Approximate values: calculated results with some random noise added.

System: C on N's site in Si2N2O (Cmc21); functional: approximate PBE0; (+1/0) charge transition level above the VBM: 1.19 eV.
In the approximate r²SCAN description of interstitial Zr (Zr_{i}) diffusion in CaF2 (Fm-3m, fluorite-type, doubly positive, unpaired electrons: 2) (remark: r2SCAN's barrier changed by -0.58 eV from the smaller supercell to the larger, so it may not be converged in the cell's size; The lowest form's or the saddle's largest moves, in the smaller cell and then in HSE06, add up to over 0.8 Å, so HSE06's value is less sure), the migration barrier for 3D diffusion is about 3.06 eV.
The entry for the Al0.25Ga0.75N/GaN(0001) heterojunction records the approximate r²SCAN conduction-band offset (Al0.25Ga0.75N minus GaN) as about 0.19 eV.
Note on Zr-vacancy-assisted migration of Zr-site Ta in ZrN (Fm-3m, rock-salt): max. ETS over solute jumps with approximate r²SCAN is 4.40 eV.
Approximate r2SCAN+rVV10 with HSE06 band edges predicts the valence-band offset (Li2S minus Sr2NBr) for the cubic Li2S (111)/rhombohedral Sr2NBr (0001) heterointerface to be about 0.9 eV.
The substitutional impurity energy in the fifth atomic plane of silicon, referenced to the principal interfacial site for Pb incorporated on Ge or Si sites at the boundary between the Si0.5Ge0.5 layer and the underlying Si(110) (1.19×10¹⁴ atoms/cm²) (remark: the alloy is an ordered stand-in), according to approximate r²SCAN, is about -0.02 eV.
Turning to rhenium in rhodium at 500 K, the approximate r²SCAN Gibbs free energy of grain boundary segregation amounts to -0.14 eV.
What does approximate HSE06 give for the pair binding energy (positive = bound) for Sn_{In}[+1] + V_{O}[+1] + e⁻ → (Sn_{In}-V_{O})[+1] of a vacancy–Sn defect pair (V_{O}–Sn_{In}) in cubic In2O3? 0.0 eV.
The valence-band offset (SbI3 minus WSe2) that approximate r2SCAN+rVV10 with HSE06 band edges assigns to a bilayer with WSe2 on top of SbI3 (remark: this method failed a lab check: barrier for holes) is about -1.23 eV.
Note on a W–N defect pair (W_{In}–N_{O}) in bixbyite In2O3 (Ia-3): metastable (+3/+2) charge transition level above the VBM with approximate HSE06 is -0.03 eV.
What does approximate HSE06+SOC give for the conduction-band offset (Al0.8125Ga0.1875Sb minus AlSb) of AlSb/Ga0.1875Al0.8125Sb, strained to InAs (001)? -0.15 eV.
